# Predictions of a model fitted to DFT for known or invented materials

With ML-r2SCAN+rVV10, we obtain for Y3PtTe2 [No. 12] a plasma frequency ωp of 2.00 eV.

With ML-DFT (r2SCAN), we obtain for Sc5NbCo6 [No. 65] a plasma frequency ωp of 3.83 eV.

With ML-DFT (r2SCAN), we obtain for Cu5Ge3BPt6Au4 [Immm] a plasma frequency ωp of 4.34 eV.

Calculations on Al2Ga4MoN5 [F-43m] with ML-DFT (r2SCAN) yield a plasma frequency ωp of 2.21 eV.

Calculations on Sc2IrAl [No. 123] with ML-DFT (r2SCAN) yield a plasma frequency ωp of 3.99 eV.

With ML-r2SCAN+U, we obtain for CoPtRhMn6 [P-31c] a plasma frequency ωp of 2.88 eV.

With ML-DFT (r2SCAN), we obtain for CeAuAl [No. 62] a plasma frequency ωp of 2.18 eV.

With ML-r2SCAN+rVV10, we obtain for Pu2Cl5 [P21/m] a plasma frequency ωp of 0.27 eV.

With ML-DFT (r2SCAN), we obtain for Sc4Ni3Ru [No. 229] a plasma frequency ωp of 5.10 eV.

Calculations on Mg8AsGe2 [C2/m] with ML-DFT (r2SCAN) yield a plasma frequency ωp of 4.00 eV.

With ML-DFT (r2SCAN), we obtain for Y3ScMn3P5 [No. 13] a plasma frequency ωp of 1.66 eV.

With ML-DFT (r2SCAN), we obtain for Hf4SbCo2 [No. 166] a plasma frequency ωp of 2.66 eV.

Calculations on Sc4C2Bi [No. 166] with ML-DFT (r2SCAN) yield a plasma frequency ωp of 3.17 eV.

With ML-DFT (r2SCAN), we obtain for Sr3CrAl3Ge2 [No. 8] a plasma frequency ωp of 2.18 eV.

With ML-DFT (r2SCAN), we obtain for SrLaNi4B2Te2 [No. 187] a plasma frequency ωp of 3.29 eV.

Calculations on NbV2Se2Ga4 [P3m1] with ML-r2SCAN+rVV10 yield a plasma frequency ωp of 2.59 eV.